Estimated by a model fitted to DFT

Fm-3m ThGe(100) on P6/mmm TiB2(0001); ML-predicted r²SCAN+rVV10; work of separation W_sep: 3.4 J m-2
P42/mnm MoO2(001) on Fm-3m SrS(100); ML-predicted r²SCAN+rVV10 (remark: this method failed a lab check: work of separation); work of separation W_sep: 0.9 J m-2
P4/mmm MnPt(110) on Pmmn Cu3Al(100); ML-predicted r²SCAN+rVV10; work of separation W_sep: 3.4 J m-2
cubic TiRu(111)/cubic FeRh(110); ML-predicted r²SCAN+rVV10; work of separation W_sep: 4.1 J m-2
cubic Li2Te(111)/tetragonal BaZrN2(001); ML-predicted r²SCAN+rVV10; work of separation W_sep: 0.8 J m-2
Fd-3m MgCu2(111) on F-43m CuI(111)A; ML-predicted r²SCAN+rVV10 (remark: this method failed a lab check: work of separation); work of separation W_sep: 1.3 J m-2
hexagonal Hf(10-10)/orthorhombic OsP2(010); ML-predicted r²SCAN+rVV10 (remark: this method failed a lab check: work of separation); work of separation W_sep: 3.8 J m-2
rhombohedral Bi(01-12)/cubic Pb(100); ML-predicted r²SCAN+rVV10; work of separation W_sep: 0.8 J m-2
cubic YNi2(111)/trigonal MgBr2(0001); ML-predicted r²SCAN+rVV10 (remark: this method failed a lab check: work of separation); work of separation W_sep: 0.4 J m-2
I-43m Pd16S7(110) on Fd-3m LuIr2(110); ML-predicted r²SCAN+rVV10; work of separation W_sep: 3.6 J m-2
TiN(001)/Ta2O5(110); ML-predicted r²SCAN+rVV10 (remark: this method failed a lab check: a work of adhesion's change between two substrates); work of separation W_sep: 1.6 J m-2
I41/amd Sn(110) on Fm-3m SrTe(100); ML-predicted r²SCAN+rVV10 (remark: this method failed a lab check: work of separation); work of separation W_sep: 0.5 J m-2
hexagonal Ti5Si3(10-10)/cubic Ta3Al2C(100); ML-predicted r²SCAN+rVV10; work of separation W_sep: 4.1 J m-2
cubic Pd(111)/tetragonal Pb2ZrTiO6(110) [perovskite (100)]; ML-predicted r²SCAN+rVV10 (remark: this method failed a lab check: work of separation); work of separation W_sep: 1.4 J m-2
cubic ScS(100)/orthorhombic Ni3B(011); ML-predicted r²SCAN+rVV10; work of separation W_sep: 2.5 J m-2
Im-3m W(110) on P42/n Nb3Si(110); ML-predicted r²SCAN+rVV10; work of separation W_sep: 5.7 J m-2
orthorhombic WTe2(001)/tetragonal V8N(100); ML-predicted r²SCAN+rVV10; work of separation W_sep: 1.9 J m-2
hexagonal AlN(11-20)/trigonal GaPO4(10-10); ML-predicted r²SCAN+rVV10; work of separation W_sep: 1.4 J m-2
tetragonal ZrSiSe(001)/monoclinic CoGe(100); ML-predicted r²SCAN+rVV10; work of separation W_sep: 0.8 J m-2
cubic Fe(100)/tetragonal RuO2(110); ML-predicted r²SCAN+rVV10; work of separation W_sep: 3.2 J m-2
CoAl(110)/Ta2O5(111); ML-predicted r²SCAN+rVV10 (remark: this method failed a lab check: a work of adhesion's change between two substrates); work of separation W_sep: 1.3 J m-2
tetragonal CoGa3(100)/cubic LaP(100); ML-predicted r²SCAN+rVV10 (remark: this method failed a lab check: work of separation); work of separation W_sep: 1.7 J m-2
Fm-3m NdTe(100) on Pbcn AlTaO4(001); ML-predicted r²SCAN+rVV10 (remark: this method failed a lab check: work of separation); work of separation W_sep: 1.1 J m-2
Pnnm PtGe2(101) on R-3m NaRhO2(10-14); ML-predicted r²SCAN+rVV10 (remark: this method failed a lab check: work of separation); work of separation W_sep: 1.9 J m-2
tetragonal Pt2Si(100)/cubic PtIn2(111); ML-predicted r²SCAN+rVV10; work of separation W_sep: 2.1 J m-2
tetragonal Sn(101)/orthorhombic KO(110); ML-predicted r²SCAN+rVV10 (remark: this method failed a lab check: work of separation); work of separation W_sep: 0.6 J m-2
cubic NiAl(110)/orthorhombic SrCaSi(001); ML-predicted r²SCAN+rVV10 (remark: this method failed a lab check: work of separation); work of separation W_sep: 1.6 J m-2
Pm-3n Nb3Sn(110) on P42/nmc ZrO2(100); ML-predicted r²SCAN+rVV10 (remark: this method failed a lab check: work of separation); work of separation W_sep: 2.5 J m-2
Fm-3m Co2MnSi(111) on Fm-3m BaF2(110); ML-predicted r²SCAN+rVV10 (remark: this method failed a lab check: work of separation); work of separation W_sep: 0.7 J m-2
Sb(0001)/Nb2O5(111); ML-predicted r²SCAN+rVV10 (remark: this method failed a lab check: a work of adhesion's change between two substrates); work of separation W_sep: 0.3 J m-2
cubic Mo3Ga(111)/orthorhombic Pt2Ge3(100); ML-predicted r²SCAN+rVV10; work of separation W_sep: 4.2 J m-2
rhombohedral NaYS2(0001)/trigonal CaMg2Bi2(0001); ML-predicted r²SCAN+rVV10; work of separation W_sep: 0.5 J m-2